At the ML-r2SCAN with HSE06 band edges level, an Ag monovacancy in Ag6Ga6TeSe2S9 (C2, #5) (remark: further charges may be stable) shows an acceptor ionization energy (0/-1) of 0.1 eV.
According to ML-DFT (r2SCAN), the (113) surface of TiMg10Ag2 (Fmmm) has a surface formation energy of 0.9 J m⁻².
At the ML-hybrid DFT (HSE06) level, CuLu2LiSe4 (P2/m, #10) shows an estimated band gap of 2.0 eV.
According to ML-DFT (r2SCAN), the (102) surface of CoFe4Pt (P4/mmm, #123) has a surface formation energy of 2.4 J m⁻².
According to ML-DFT (r2SCAN), the (311) surface of WAcO4Br (C2/m, #12) has a surface formation energy of 0.4 J m⁻².
At the ML-DFT (r2SCAN) level, SiO2/HfO2 (amorphous, oxide dipole layer with Gd/Te = 50/50) (remark: a learned potential made the glass; this method failed a lab check; the HfO2 is largely crystalline) shows a shift in threshold voltage of -0.53 V.
According to ML-r2SCAN with HSE06 band edges, the MoIr3/AlN(0001) contact (remark: this method failed a lab check) has a Schottky barrier Φ_n of 3.4 eV.
At the ML-r2SCAN+rVV10 level, non-crystalline Si47C34H19 (at.%, 2.249 g/cm3) (remark: a learned potential made the glass) shows a modulus of elasticity of 145 GPa.